Surrogate-model predictions

cubic V₃Sb(100)/cubic V₃Ge(111)
functional: estimated r²SCAN+rVV10
work of separation: 4.5 J/m²

P6/mmm YCu5(10-10) on R-3m NaTlO2(10-14)
functional: estimated r²SCAN+rVV10
remark: this method failed a lab check: work of separation
work of separation: 3.5 J/m²

hexagonal PtSn(101̄0)/tetragonal NbAs(103)
functional: estimated r²SCAN+rVV10
work of separation: 1.3 J/m²

rhombohedral PdCoO₂(0001)/orthorhombic AlGaN₂(100) [wurtzite (11-20)]
functional: estimated r²SCAN+rVV10
remark: this method failed a lab check: work of separation
work of separation: 3.5 J/m²

La(001)/VSi-terminated V₃Si(001) (A15 type)
functional: estimated r²SCAN+rVV10
remark: this method has passed no lab check, and failed one on pairs that react
work of separation: 2.9 J/m²

B1 LaBi(100)/tetragonal K₂UO₄(001)
functional: estimated r²SCAN+rVV10
remark: this method failed a lab check: work of separation
work of separation: 0.4 J/m²

cubic RuAl(110)/orthorhombic BaZnF₄(010)
functional: estimated r²SCAN+rVV10
remark: this method failed a lab check: work of separation
work of separation: 0.6 J/m²

cubic Laves phase LuIr₂(100)/hexagonal Nb₃Te₄(101̄0)
functional: estimated r²SCAN+rVV10
work of separation: 2.6 J/m²

tetragonal Zr₂Si(101)/tetragonal Nb₃B₂(100)
functional: estimated r²SCAN+rVV10
work of separation: 4.1 J/m²

P42/mnm MoO2(101) on I4/mcm KInTe2(211)
functional: estimated r²SCAN+rVV10
remark: this method failed a lab check: work of separation
work of separation: 0.9 J/m²

hexagonal Ru(0001)/rhombohedral NiBr₂(0001)
functional: estimated r²SCAN+rVV10
remark: this method failed a lab check: work of separation
work of separation: 0.5 J/m²

rhombohedral KErTe₂(112̄0)/α-CaF₂(111)
functional: estimated r²SCAN+rVV10
work of separation: 0.5 J/m²

hexagonal Pt₂B(0001)/cubic Ti₂C(100)
functional: estimated r²SCAN+rVV10
work of separation: 3.9 J/m²

cubic YbHg(100)/CsCl-type HoMg(100)
functional: estimated r²SCAN+rVV10
work of separation: 2.6 J/m²

rhombohedral RbYS₂(0001)/trigonal Ge₂As₂Te₅(0001)
functional: estimated r²SCAN+rVV10
work of separation: 0.3 J/m²

tetragonal TaO₂(110)/hexagonal Li₃As(0001)
functional: estimated r²SCAN+rVV10
remark: this method failed a lab check: work of separation
work of separation: 1 J/m²

face-centered cubic Pt(100)/cubic SnTe(100)
functional: estimated r²SCAN+rVV10
remark: this method failed a lab check: work of separation
work of separation: 2.6 J/m²

Ga(010)/KCl(110) (rock salt type)
functional: estimated r²SCAN+rVV10
remark: this method failed a lab check: a work of adhesion's change between two substrates
work of separation: 0.4 J/m²

Fm-3m Ag(100) on Fd-3m ZnFe2O4(100)
functional: estimated r²SCAN+rVV10
remark: this method failed a lab check: work of separation
work of separation: 1.4 J/m²

monoclinic BiO₂(100)/orthorhombic InGaN₂(010) [wurtzite (10-10)]
functional: estimated r²SCAN+rVV10
work of separation: 1.3 J/m²

hexagonal NbN(101̄0)/stannite-type Cu₂CdSnTe₄(001)
functional: estimated r²SCAN+rVV10
remark: this method failed a lab check: work of separation
work of separation: 0.6 J/m²

Cu3Au-type HfIr₃(111)/hexagonal BeO(0001)A
functional: estimated r²SCAN+rVV10
remark: this method failed a lab check: work of separation
work of separation: 2.1 J/m²

tetragonal AgGaSe₂(110)/β-ThCl₄(101)
functional: estimated r²SCAN+rVV10
work of separation: 0.3 J/m²

TaN(101̄1) (P6̄m2)/cubic LuPd(110)
functional: estimated r²SCAN+rVV10
work of separation: 3.1 J/m²